Surrogate-model predictions

At the ML-r²SCAN+rVV10 level, cubic ScNi2(110) covered by cubic RhSi(110) shows a work of separation of 4.63 J/m².

At the ML-r²SCAN+rVV10 level, cubic Ta(111) covered by rhombohedral Pt3Te4(0001) shows a work of separation of 2.34 J/m².

According to ML-r²SCAN+rVV10, hexagonal Hf5Ge3(10-10) covered by tetragonal Ti2N(110) has a work of separation of 3.59 J/m².

At the ML-r²SCAN+rVV10 level, I4/mmm Ba2ZnN2(101) on P42/mnm TiO2(110) shows a work of separation of 0.77 J/m².

According to ML-r²SCAN+rVV10, orthorhombic BiInO3(110) covered by orthorhombic SrSnO3(101) has a work of separation of 1.46 J/m².

According to ML-r²SCAN+rVV10, P63/mmc Ru(10-10) on Cmcm YGe(010) has a work of separation of 4.1 J/m².

According to ML-r²SCAN+rVV10, cubic RuTe2(100) covered by cubic TiN(100) (remark: this method failed a lab check: work of separation) has a work of separation of 0.81 J/m².

At the ML-r²SCAN+rVV10 level, R-3m NaYS2(10-14) on Pbam Bi2Al4O9(010) shows a work of separation of 0.52 J/m².

At the ML-r²SCAN+rVV10 level, orthorhombic Ca2Ge(100) covered by orthorhombic YGe(111) (remark: this method failed a lab check: work of separation) shows a work of separation of 1.03 J/m².

At the ML-r²SCAN+rVV10 level, tetragonal Ca4As2O(001) covered by trigonal Sb2Te(0001) (remark: this method failed a lab check: work of separation) shows a work of separation of 0.45 J/m².

At the ML-r²SCAN+rVV10 level, hexagonal Ru7B3(10-10) covered by orthorhombic TaNi3(100) shows a work of separation of 4.84 J/m².

According to ML-r²SCAN+rVV10, P4/mbm Mo3B2(100) on R-3m Sb(0001) has a work of separation of 2.5 J/m².

According to ML-r²SCAN+rVV10, R-3m Ti5Al2C3(0001) on Fm-3m ScSb(100) has a work of separation of 2.71 J/m².

At the ML-r²SCAN+rVV10 level, rhombohedral Ga2O3(0001) covered by hexagonal Y5Ge3(0001) (remark: this method failed a lab check: work of separation) shows a work of separation of 3 J/m².

At the ML-r²SCAN+rVV10 level, cubic NiSi2(111) covered by hexagonal Sm(0001) shows a work of separation of 3.57 J/m².

At the ML-r²SCAN+rVV10 level, orthorhombic TlF(100) covered by cubic LaBi(100) (remark: this method failed a lab check: work of separation) shows a work of separation of 0.33 J/m².

According to ML-r²SCAN+rVV10, cubic BaSnO3(100) covered by cubic Rb2O(111) has a work of separation of 1.24 J/m².

At the ML-r²SCAN+rVV10 level, tetragonal YSi2(001) covered by cubic HfMo2(100) shows a work of separation of 4.27 J/m².

At the ML-r²SCAN+rVV10 level, Fm-3m ScAs(100) on P6/mmm LaZn5(10-10) shows a work of separation of 1.54 J/m².

According to ML-r²SCAN+rVV10, C2/m NbSb2(10-1) on P63mc MgTe(10-10) (remark: this method failed a lab check: work of separation) has a work of separation of 0.52 J/m².

At the ML-r²SCAN+rVV10 level, monoclinic ScTaO4(010) covered by tetragonal Nb5Si3(110) (remark: this method failed a lab check: work of separation) shows a work of separation of 1.93 J/m².

According to ML-r²SCAN+rVV10, rhombohedral RbNdSe2(10-14) covered by cubic TiIr3(110) (remark: this method failed a lab check: work of separation) has a work of separation of 1.67 J/m².

At the ML-r²SCAN+rVV10 level, a CoAl(110) coating on ilmenite-type ZnTiO3(0001) (remark: this method failed a lab check: a work of adhesion's change between two substrates) shows a work of separation of 1.07 J/m².

At the ML-r²SCAN+rVV10 level, cubic NdZn(110) covered by orthorhombic ZrSi(001) shows a work of separation of 2.48 J/m².